# Predictions of a model fitted to DFT for real and hypothetical materials (not calculations)

[ML-RPBE] GeNi2InN (P-3m1), (0001) surface: adsorption energy of CO by RPBE = -0.80 eV
[ML-r2SCAN+rVV10 with HSE06 band edges] monoclinic CuAl(001) contact on hexagonal MoTe2(0001) (remark: this method failed a lab check): electron barrier = 0.34 eV